Machine-learning estimates, not calculations

According to ML-predicted r2SCAN, Cr diffusing interstitially in ordered Si0.5Ge0.5 [F-43m, cubic] (ordered zinc-blende, neutral) has a migration barrier of 0.77 eV.
According to surrogate HSE06, Hf diffusing interstitially in Ga2O3 [C2/m, monoclinic] (β-phase, +2 charge state) has a migration barrier of 1.98 eV.
According to surrogate r2SCAN, F diffusing interstitially in ZnS [F-43m, cubic] (zinc-blende, +1 charge state) has a migration barrier of 1.38 eV.
At the ML-r2SCAN level, Br diffusing interstitially in BAs [F-43m, cubic] (zinc-blende, -1 charge state) shows a migration barrier of 1.3 eV.
At the estimated HSE06 level, Fe diffusing interstitially in GeO2 [P3121, trigonal] (α-quartz, neutral) shows a migration barrier of 0.37 eV.
According to surrogate r2SCAN, P diffusing interstitially in Al2O3 [R-3c, rhombohedral] (corundum, +1 charge state) has a migration barrier of 1.94 eV.
At the ML-r2SCAN level, Zr-vacancy-assisted migration of Zr-site Al in ZrO2 [P42/nmc, tetragonal] (tetragonal, -5 charge state) shows a migration barrier of 2.69 eV.
According to surrogate r2SCAN, O-vacancy-assisted migration of O-site P in La2O3 [P-3m1, trigonal] (hexagonal, -1 charge state) has a migration barrier of 1.97 eV.
At the ML-r2SCAN level, Hf-vacancy-assisted migration of Hf-site Fe in HfO2 [Pca21, orthorhombic] (polar orthorhombic, neutral) shows a migration barrier of 2.7 eV.
According to ML-estimated r2SCAN, S diffusing interstitially in InP (+1 charge state) has a migration barrier of 1.03 eV.
At the ML-predicted HSE06 level, C-vacancy-assisted migration of C-site K in SiC [F-43m, cubic] (3C, +1 charge state) shows a migration barrier of 4.94 eV.
At the ML-r2SCAN level, Ga diffusing interstitially in SiO2 [P3221, trigonal] (α-quartz, +3 charge state) shows a migration barrier of 0.18 eV.
According to ML-predicted r2SCAN, Fe diffusing interstitially in YOF [R-3m, rhombohedral] (rhombohedral, +2 charge state) has a migration barrier of 2.27 eV.
At the surrogate r2SCAN level, Br diffusing interstitially in GaP (-1 charge state) shows a migration barrier of 0.98 eV.
According to ML-estimated r2SCAN, O-vacancy-assisted migration of O-site Te in BeO [P63mc, hexagonal] (wurtzite, +2 charge state) has a migration barrier of 4.26 eV.
According to ML-predicted r2SCAN, S diffusing interstitially in MgO (-2 charge state) has a migration barrier of 1.89 eV.
At the ML-predicted r2SCAN level, N diffusing interstitially in Sc2O3 [Ia-3, cubic] (bixbyite, +1 charge state) shows a migration barrier of 1.45 eV.
According to ML-predicted r2SCAN, Si-vacancy-assisted migration of Si-site Zn in NiSi2 [Fm-3m, cubic] (fluorite-type) has a migration barrier of 1.83 eV.
According to ML-estimated HSE06, Si-vacancy-assisted migration of Si-site Zr in Si (+1 charge state) has a migration barrier of 2.34 eV.
At the ML-predicted r2SCAN level, Ir-vacancy-assisted migration of Ir-site Au in Ir shows a migration barrier of 2.51 eV.
At the surrogate HSE06 level, O-vacancy-assisted migration of O-site P in TiO2 [P42/mnm, tetragonal] (rutile, +1 charge state) shows a migration barrier of 1.73 eV.
At the estimated r2SCAN level, Ag migration by the interstitial mechanism in C [Fd-3m] (diamond-cubic, charge +1) shows a migration barrier of 0.73 eV.
According to ML-estimated HSE06, Co diffusing interstitially in LiTaO3 [R3c, rhombohedral] (rhombohedral, +1 charge state) has a migration barrier of 1.46 eV.
At the ML-estimated HSE06 level, P diffusing interstitially in WSe2 [P63/mmc, hexagonal] (bulk 2H, -1 charge state) shows a migration barrier of 1.23 eV.